Please note that all values here are machine-learned estimates of the indicated method's results, not actual calculations or measurements. Some random noise has been added.

For the trapping energy (energy released when the neutral cluster binds one more neutral interstitial) of the defect in germanium made by adding interstitial O to a vacancy with one Bi on neighbouring lattice sites, surrogate HSE06 yields about 1.72 eV.
Turning to a single Fe atom replacing Ge with a single F atom replacing Si as its nearest neighbour in SiGe (F-43m) (remark: all defects neutral), the surrogate HSE06 binding energy amounts to 1.8 eV.
If surrogate HSE06 is used for an extra N atom between lattice sites attached to a single Be3V defect in Ge (Fd-3m), the resulting interstitial detachment energy (cost of moving the added interstitial far from the cluster, all species neutral) is 4.6 eV.
For the 1NN complex of an extra S atom between lattice sites with the La_Si substitutional defect in Si (remark: all defects neutral), we find the surrogate HSE06 binding energy to be about 1.8 eV.
In the surrogate HSE06 description of a single B2As2V defect in silicon (remark: all defects neutral), the cumulative binding energy is about 5.4 eV.
The surrogate HSE06 result for the neutral-interstitial binding energy of the defect in germanium made by adding one Ru atom in an interstitial position to the Mg2V complex is 2.1 eV.
The entry for a defect pair in silicon with La on a host lattice site next to the Be_Si substitutional defect records the surrogate HSE06 defect binding energy (pair and separate parts all uncharged, positive means bound) as 1.92 eV.
Evaluating the binding energy (energy released when two neutral defects form a neutral pair) for substitutional S on the Ge site and the Cr-on-Ge substitution on neighbouring sites in SiGe (F-43m) with surrogate HSE06 gives 2.0 eV.
Result for Zr at an interstitial site held at a dopant-vacancy complex of composition SV in silicon, surrogate HSE06 level, attachment energy (one extra neutral interstitial joining a neutral cluster, positive if bound): about 3.12 eV.
In surrogate HSE06, the defect-pair binding energy (all species neutral, positive for attraction) associated with substitutional Au in the first coordination shell of an interstitial Cl atom in Ge (Fd-3m) is 0.5 eV.
[surrogate HSE06] The defect-pair binding energy for a monovacancy and an interstitial W atom in adjacent positions in the Ge lattice (remark: all defects neutral) is 2.53 eV.
